At the ML-r2SCAN meta-GGA level, Mn3Al22Sb3As11 in Immm shows a highest plasma frequency of 2.2 eV.

According to ML-r2SCAN meta-GGA, Ca4P3O10 in I4/mmm has a highest plasma frequency of 3.5 eV.

According to ML-r2SCAN meta-GGA, Ba3Al3Pd2Rh3 in R-3m has a highest plasma frequency of 3.9 eV.

At the ML-r2SCAN meta-GGA level, Nb8Al6Ga12Pd3Rh3 in P4/mmm shows a highest plasma frequency of 3.3 eV.

At the ML-r2SCAN meta-GGA level, Ti3GeW2N4 in Cmcm shows a highest plasma frequency of 5.0 eV.

At the ML-r2SCAN meta-GGA level, Ca2YMn3P3Pt7 in I-4m2 shows a highest plasma frequency of 3.0 eV.

According to ML-r2SCAN meta-GGA, CaCoSi in Pnma has a highest plasma frequency of 2.9 eV.

At the ML-r2SCAN meta-GGA level, NbCuZnGa in Pmmm shows a highest plasma frequency of 4.8 eV.

At the ML-r2SCAN meta-GGA level, SrMnTi2N4 in P3m1 shows a highest plasma frequency of 1.8 eV.

At the ML-r2SCAN meta-GGA level, Sr9AlZn4Au9 in C2/m shows a highest plasma frequency of 3.4 eV.

According to ML-r2SCAN meta-GGA, NbVMn in Amm2 has a highest plasma frequency of 1.8 eV.

At the ML-r2SCAN meta-GGA level, Cr3Fe23Cu4Pd18 in Pmm2 shows a highest plasma frequency of 4.4 eV.